Approximate values from a learned model.

compound  functional  remark  contact angle [degrees]
LaAlO3(10−14) covered by W(110)  ML-r2SCAN+rVV10  this method failed a lab check  122